Task: estimate the ML-r2SCAN meta-GGA result for a neutral V_Mg center in intermetallic K2Mg6Pb3 (space group P-62m, hexagonal) (magnesium chemical potential at its upper limit).
Answer: energy of formation 0.48 eV

Q: What does ML-r2SCAN meta-GGA give for a (20-21)-oriented surface of intermetallic SmPt4Al6 (space group P-6m2, hexagonal)?
A: The surface energy γ is 1.54 J/m^2.

Q: What does ML-r2SCAN meta-GGA give for a neutral V_N center in OsTc5N3 (osmium technetium nitride) (space group R3m, rhombohedral) (nitrogen chemical potential at its upper limit)?
A: The energy of formation is 1.06 eV.

Q: What does ML-HSE06 + spin-orbit coupling give for the junction between In0.4375Ga0.5625As0.5625P0.4375 and AlGaAs (Al content 6.25%) grown on GaSb(110) (remark: this method failed a lab check)?
A: The conduction-band offset (Al0.0625Ga0.9375As minus In0.4375Ga0.5625As0.5625P0.4375) is -0.04 eV.

Q: What does ML-r2SCAN+rVV10 give for nickel (001) on Pd-terminated PdCoO2 (0001) (remark: this method failed a lab check)?
A: The interfacial cleavage energy is 4.97 J/m^2.

Task: estimate the ML-r2SCAN meta-GGA result for a (010)-oriented surface of SbSeS (space group Pnma, orthorhombic).
Answer: surface energy γ 0.19 J/m^2

Q: What does ML-HSE06 hybrid DFT give for V vacancy in Rb4Ba4NbV3Se16 (space group P21/m) (remark: further charges may be stable)?
A: The E(0/−) - E_VBM is 1.10 eV.

Task: estimate the ML-r2SCAN meta-GGA result for rhodium germanide in contact with germanium (110).
Answer: interfacial energy γ 0.89 J/m^2

Q: What does ML-r2SCAN meta-GGA give for Sr3Sb2F6 (space group P1, triclinic)?
A: The optical dielectric constant calculated with r2SCAN is 4.81.

Task: estimate the ML-r2SCAN meta-GGA result for CeBr (cerium bromide) (space group R-3m, rhombohedral).
Answer: bulk modulus B 17.4 GPa

Task: estimate the ML-r2SCAN+rVV10 result for amorphous (TiO2)0.611(Sc2O3)0.271(Al2O3)0.118 (remark: a learned potential made the glass).
Answer: density (d) 3.78 g/cm³

Q: What does ML-r2SCAN meta-GGA give for SrCoMnN2 (strontium cobalt manganese nitride) (space group P-1, triclinic)?
A: The bulk modulus B is 84 GPa.

Q: What does ML-r2SCAN meta-GGA give for Gd10Sn8O3 (gadolinium tin oxide) (space group P6/mmm, hexagonal)?
A: The modulus of rigidity is 45.0 GPa.

Task: estimate the ML-HSE06 on a learned potential's paths result for diffusion of interstitial Al in Al2InGaP4 (aluminum indium gallium phosphide) (space group Cc, monoclinic) (ion charge: 3, path: the easiest).
Answer: E_mig 1.37 eV

Q: What does ML-r2SCAN+rVV10 give for amorphous Si57C17H26 (at.%, density 1.954 g/cm³) (remark: a learned potential made the glass)?
A: The ΔE_f is 0.20 eV per atom.

Task: estimate the ML-r2SCAN meta-GGA result for a neutral Os vacancy in OsO2 (space group Pa-3) (Os-rich).
Answer: energy of formation 2.69 eV

Q: What does ML-r2SCAN meta-GGA give for intermetallic WRh3 (space group P-6m2, hexagonal)?
A: The average linear thermal expansion coefficient at 300 K is 8.1 10⁻⁶/K.

Task: estimate the ML-r2SCAN+rVV10 result for iron (110) on tantalum hemicarbide (0001) (remark: this method failed a lab check).
Answer: interfacial cleavage energy 5.36 J/m^2

Task: estimate the ML-r2SCAN+rVV10 with HSE06 band edges result for a film of zinc oxide (10-10) [P6_3mc] on CaZn2As2 (0001) [P-3m1].
Answer: valence-band offset (ZnO minus CaZn2As2) -2.29 eV

Q: What does ML-r2SCAN meta-GGA give for intermetallic Ca2CrFe4Pt6 (space group P-6m2, hexagonal)?
A: The electrical resistivity at 300 K is 31.7 μΩ-cm.

Q: What does ML-r2SCAN+rVV10 give for Ge16H12Br2N4O (space group Fdd2, orthorhombic)?
A: The hole effective mass m_h* is 2.01 mₑ.

Task: estimate the ML-r2SCAN meta-GGA result for a (001)-oriented surface of Sr2ZnN2 (strontium zinc nitride) (space group I4/mmm, tetragonal).
Answer: E_vac − E_VBM 2.05 eV

Task: estimate the ML-r2SCAN meta-GGA result for a (100)-oriented surface of Mn2Pd4InSb (manganese palladium indium antimonide) (space group P4/mmm, tetragonal).
Answer: work function Φ 4.47 eV

Task: estimate the ML-r2SCAN meta-GGA result for YPb/alumina (remark: a learned potential made the glass; this method failed a lab check).
Answer: effective work function 3.45 eV